Machine-learning estimates, not calculations

{"formula": "baddeleyite-type HfO2", "case": "(Na_{Hf} + N_{i}) complex", "xc": "surrogate HSE06", "binding energy (energy released on pairing) for (Na_{Hf}-N_{i})^{-1} from Na_{Hf}^{-3} + N_{i}^{+2} [eV]": 2.66}